These calculated values have been blurred a little, so none is exact

At the approximate HSE06 level, substitutional Be on the C sublattice next to a N_C substitution in diamond shows a 0/-1 charge-state transition energy above the VBM of 1.01 eV.
According to approximate HSE06, a nearest-neighbor pair of an extra, interstitial N atom and P replacing a N atom in wurtzite GaN (remark: P_N–N_i(+5) has rearranged away from the named sites; P_N–N_i(+5) may not be converged; P_N–N_i(+3) has rearranged away from the named sites; the host may rearrange around P_N–N_i(+5)) has a ε(+5/+3) − E_V of 0.04 eV.